compound, space group, functional, remark, result
a-Ge0.49Se0.19Sb0.16Si0.16, -, ML-r2SCAN, a learned potential made the glass, static dielectric constant ε0 21
a-Si0.6Ca0.4O1.6, -, ML-r2SCAN, a learned potential made the glass, formation energy -3.1 eV per atom
(010)-oriented Ni5PtSc6 surface, "Cmmm, orthorhombic", ML-r²SCAN+rVV10, -, surface energy σ 1.6 J/m2
O5Sc2Ti, "P2_1/c, monoclinic", ML-r2SCAN, -, effective mass of a hole (m*h) 3 m₀